# Properties predicted by machine learning

Q: What does ML-DFT-HSE06 give for Bi3LuO6 (space group P-1)?
A: The electronic permittivity is 4.86.

Task: estimate the ML-r2SCAN+rVV10 result for amorphous Nb2O5/Ta2O5-doped TeO2 (18.6 mol% Nb2O5 and 5.6 mol% Ta2O5) (remark: a learned potential made the glass).
Answer: density 5.41 g/cm³

Task: estimate the ML-r2SCAN+rVV10 result for the (010) surface plane of GaLiZnSe3 (space group Cm).
Answer: ionization energy 6.07 eV

Task: estimate the ML-DFT-r2SCAN result for amorphous ZrO2-Ta2O5-TiO2 (23.5 mol% Ta2O5 and 4.9 mol% TiO2, balance ZrO2) (remark: a learned potential made the glass).
Answer: static dielectric constant 22.0

Q: What does ML-r2SCAN+U give for PaMnAsO6 (space group R-3) (remark: without LO-TO splitting)?
A: The highest zone-center phonon frequency is 745 cm-1.

Q: What does an ML model of the study of adsorption in HSE06 (starting from r2SCAN's structures) give for the (112) surface of In10Cu4Sn3W6 (space group P4/nmm)?
A: The adsorption energy of H by HSE06 is -0.75 eV.

Q: What does ML-DFT-r2SCAN give for PtSn4 on Si(111), with segregated P?
A: The interface energy is 0.47 J/m².

Q: What does ML-DFT-r2SCAN give for an amorphous SiO2/HfO2 gate stack with 50% Be–50% Ho oxide dipole layer (remark: a learned potential made the glass; this method failed a lab check; the HfO2 is largely crystalline)?
A: The threshold shift is -0.183 V.

Task: estimate the ML-BEEF-vdW, on RPBE's structures result for the (211) surface plane of Ga (elemental gallium) (space group Im-3m).
Answer: adsorption energy of C by BEEF-vdW 3.70 eV

Q: What does ML-DFT-r2SCAN give for amorphous Ta2O5/Sc2O3-doped MgO (16.5 mol% Ta2O5 and 5.5 mol% Sc2O3) (remark: a learned potential made the glass)?
A: The formation energy is -2.96 eV/atom.

Q: What does ML-DFT-r2SCAN give for La4N2S3 (space group C2/c)?
A: The hole mass is 1.82 m_e.

Q: What does ML-DFT-r2SCAN give for RuMn4W (space group F-43m)?
A: The formation energy is 0.17 eV/atom.